Machine-learning estimates, not calculations

ML-estimated r²SCAN+rVV10 gives a film of hexagonal MoC (10-10) on cubic FeNi3 (100) a work of interfacial separation of 5.5 J/m2. ML-estimated r²SCAN+rVV10 predicts that a film of cubic Co2MnSi (110) on orthorhombic HfSi (001) has a work of interfacial separation of 3.1 J/m2.